crystal	space group	functional	hole mass (in the ab plane) [m_e]
Rb$_{3}$(B$_{12}$H$_{12}$)Br	R$\bar{3}$m	ML-DFT (r2SCAN)	3.4
NiIn$_{2}$CSe$_{2}$	I$\bar{4}$m2	ML-r2SCAN+rVV10	0.94
K2NiPuO6	I4/mmm	ML-r2SCAN+U	1.71
Y2CoPdO6	P4/mnc	ML-r2SCAN+U	2.79
silver hexachloroplatinate	R$\bar{3}$	ML-r2SCAN+rVV10	3.9
CsRb$_{3}$In$_{2}$Cl$_{4}$F$_{8}$	R3m	ML-DFT (r2SCAN)	8.3
Li4La3BiS8	R-3m	ML-r2SCAN+rVV10	1.21
SnAs$_{12}$S$_{11}$	I4$_{1}$/acd	ML-r2SCAN+rVV10	3.05
K$_{2}$CaF$_{6}$	P$\bar{3}$m1	ML-DFT (r2SCAN)	11.5
Na$_{5}$MnO$_{2}$Te	P4/mmm	ML-DFT (r2SCAN)	9.8
K$_{3}$LaTi$_{2}$O$_{7}$	P6$_{3}$/mmc	ML-DFT (r2SCAN)	1.37
MgMn$_{3}$Zn$_{2}$Bi$_{3}$O$_{18}$	P4/nmm	ML-DFT (r2SCAN)	3.2